Estimated by a model fitted to DFT

monoclinic ZrO2, nearest-neighbor pair of interstitial Fe and Lu in place of one Zr atom
functional: ML-estimated HSE06
fixed-charge binding energy for Lu_Zr(0) + Fe_i(+3) → Lu_Zr–Fe_i(+3): 0.53 eV

monoclinic Ga2O3, Na_Ga-V_O pair
functional: estimated HSE06
reaction energy gain for Na_Ga(-2) + v_O(+2) → Na_Ga–v_O(0): 2.47 eV